Estimates, from a fitted model

The ML-estimated elastic stiffness constant C11 of chromium boride (CrB12) is 521 GPa.